Approximate values from a learned model for real and hypothetical materials (not calculations)

Calculations on Mg12InSn3 (P4/mmm) with ML-r2SCAN yield a bulk modulus of 46.2 GPa. With an ML model of a dielectric-dependent hybrid + spin-orbit coupling, we obtain for Ba0.5Pb0.5SnO3/KTa0.25Nb0.75O3 on SrTiO3(001) (remark: this method failed a lab check) a hole barrier from the first layer into the second of 0.38 eV.